Crystal	Symmetry	Theory	Result
LiMg2Rh intermetallic	Fm-3m, no. 225	ML-r²SCAN, from the Fermi surface	mean plasma frequency 6.09 eV
Cu solute in Ti at 550 K	-	ML-DFT-r2SCAN	free energy of segregation to grain boundaries -0.40 eV